{"compound": "monoclinic YLaPtGe₂", "space_group": "C2/m", "system": "neutral missing lanthanum atom (v_La), La-rich conditions", "method": "ML-r²SCAN", "ΔE_f [eV]": 4.19}
{"compound": "ThGeS", "space_group": "I4/mmm", "system": "neutral Th vacancy, Th-rich", "method": "ML-r²SCAN", "ΔE_f [eV]": 5.26}
{"compound": "hexagonal Ag₇Zn₂", "space_group": "P-62m", "system": "neutral missing silver atom (v_Ag), Ag-rich conditions", "method": "ML-r²SCAN", "ΔE_f [eV]": 0.58}
{"compound": "orthorhombic Sc₂Ti₅Mo₂N₇", "space_group": "Cmcm", "system": "neutral missing nitrogen atom (v_N), N-rich conditions", "method": "ML-r²SCAN", "ΔE_f [eV]": 2.58}
{"compound": "Ni2GaSn", "space_group": "Pmn21", "system": "neutral Ga vacancy, Ga-rich", "method": "ML-r²SCAN", "ΔE_f [eV]": 2.01}
{"compound": "hexagonal Mn₅B₃", "space_group": "P6₃/mcm", "system": "neutral missing boron atom (v_B), B-rich conditions", "method": "ML-r²SCAN", "ΔE_f [eV]": 1.97}
{"compound": "orthorhombic LaInO₂", "space_group": "Pnn2", "system": "neutral missing lanthanum atom (v_La), La-rich conditions", "method": "ML-r2SCAN+rVV10", "ΔE_f [eV]": 7.77}
{"compound": "triclinic Ca₂B₂O₅", "space_group": "P-1", "system": "neutral missing oxygen atom (v_O), O-rich conditions", "method": "ML-r2SCAN+rVV10", "ΔE_f [eV]": 6.15}
{"compound": "orthorhombic LiGe₂N₃", "space_group": "Cmc2₁", "system": "neutral missing nitrogen atom (v_N), N-rich conditions", "method": "ML-r²SCAN", "ΔE_f [eV]": 2.67}
{"compound": "tetragonal ThAu₂TlAl", "space_group": "P4/nmm", "system": "neutral missing thallium atom (v_Tl), Tl-rich conditions", "method": "ML-r²SCAN", "ΔE_f [eV]": 0.97}
{"compound": "tetragonal CuRuO₄", "space_group": "I4₁md", "system": "neutral missing oxygen atom (v_O), O-rich conditions", "method": "ML-r²SCAN", "ΔE_f [eV]": 1.10}
{"compound": "HfZr7Ni14Ge12", "space_group": "P-3", "system": "neutral Ni vacancy, Ni-rich", "method": "ML-r²SCAN", "ΔE_f [eV]": 0.64}
{"compound": "K2CdTiSe4", "space_group": "I-42m", "system": "neutral Ti vacancy, Ti-rich", "method": "ML-r²SCAN", "ΔE_f [eV]": 6.03}
{"compound": "monoclinic Mg₃₅Mn₂Te₄As₁₂O₁₅", "space_group": "P2₁/c", "system": "neutral missing oxygen atom (v_O), O-rich conditions", "method": "ML-r²SCAN", "ΔE_f [eV]": 6.36}
{"compound": "monoclinic CaRuS₄", "space_group": "P2₁/c", "system": "neutral missing calcium atom (v_Ca), Ca-rich conditions", "method": "ML-r²SCAN", "ΔE_f [eV]": 5.36}
{"compound": "orthorhombic Nb₂AsSe₁₀", "space_group": "P2₁2₁2", "system": "neutral missing niobium atom (v_Nb), Nb-rich conditions", "method": "ML-r2SCAN+rVV10", "ΔE_f [eV]": 4.80}
{"compound": "Lu2TiO5", "space_group": "P21/c", "system": "neutral O vacancy, O-rich", "method": "ML-r²SCAN", "ΔE_f [eV]": 6.15}
{"compound": "La3SnB3MoO12", "space_group": "P-1", "system": "neutral La vacancy, La-rich", "method": "ML-r²SCAN", "ΔE_f [eV]": 7.15}
{"compound": "monoclinic K₂SrCd₂O₄", "space_group": "C2/m", "system": "neutral missing cadmium atom (v_Cd), Cd-rich conditions", "method": "ML-r²SCAN", "ΔE_f [eV]": 3.81}
{"compound": "monoclinic Mg₂HgSe₃", "space_group": "Cc", "system": "neutral missing selenium atom (v_Se), Se-rich conditions", "method": "ML-r2SCAN+rVV10", "ΔE_f [eV]": 2.41}
{"compound": "trigonal Cs₂₄Sb₇AsSe₂₄", "space_group": "P3", "system": "neutral missing selenium atom (v_Se), Se-rich conditions", "method": "ML-r2SCAN+rVV10", "ΔE_f [eV]": 1.21}
{"compound": "hexagonal CsRbGd₂Te₄", "space_group": "P-6m2", "system": "neutral missing tellurium atom (v_Te), Te-rich conditions", "method": "ML-r2SCAN+rVV10", "ΔE_f [eV]": 4.26}
{"compound": "orthorhombic MoCuRh", "space_group": "Pmmn", "system": "neutral missing copper atom (v_Cu), Cu-rich conditions", "method": "ML-r²SCAN", "ΔE_f [eV]": 1.67}
{"compound": "MoPt6In", "space_group": "P4/mmm", "system": "neutral Mo vacancy, Mo-rich", "method": "ML-r²SCAN", "ΔE_f [eV]": 0.28}